Predictions of a model fitted to DFT for real and hypothetical materials (not calculations):

At the ML-HSE06 with spin-orbit coupling where it matters, averaged at 300 K, over all directions level, Au1 Ba1 Ga1 Se3 (P1) shows a mean hole mass in HSE06 of 0.6 mₑ.

At the ML-DFT-r2SCAN level, Er1 Mn2 Mo2 O11 Sb1 (C2/c) shows a hole mass of 11 m_e.

According to ML-DFT-r2SCAN, P2 Se7 Zn2 (C2) has a hole mass of 0.9 m_e.

According to ML-DFT-r2SCAN, Fe1 Sn1 W1 (F-43m) has a hole mass of 1.0 m_e.

According to ML-r2SCAN+rVV10, F3 O4 Te1 V1 (Pbcn) has a hole mass of 7 m_e.

At the ML-DFT-r2SCAN level, EuYGe3O9 (I-4m2) shows a hole mass of 9 m_e.

At the ML-DFT-r2SCAN level, Ba3 Br2 Nd2 O5 (I4/mmm) shows a hole mass of 1.7 m_e.

According to ML-r2SCAN+rVV10, without spin-orbit coupling, averaged at 300 K, over all directions, Al3 Ge2 In3 Mg3 S16 (P21) has a mean hole mass of 4 mₑ.

According to ML-r2SCAN+rVV10, K1 Mn1 S3 Sc1 (Cmcm) has a hole mass of 3.2 m_e.

According to ML-r2SCAN+U, Co1 F6 Si1 (R-3) has a hole mass of 32 m_e.

According to ML-DFT-r2SCAN, Ba4 Cu2 S14 Sr9 (C2/m) has a hole mass of 3 m_e.

At the ML-r2SCAN+U level, Al1 Fe2 Ga1 O6 (P-1) shows a hole mass of 5 m_e.

At the ML-r2SCAN+U level, Cu1 F6 Y1 (Immm) shows a hole mass of 7 m_e.

According to ML-DFT-r2SCAN, Au2 F8 Sr1 (P4/mcc) has a hole mass of 5 m_e.

According to ML-r2SCAN+U, Ba2Pb2Ti3GeO12 (R3m) has a hole mass of 1.3 m_e.

At the ML-r2SCAN+U level, Ca1 Ni2 O12 Tl1 V3 (Imma) shows a hole mass of 4 m_e.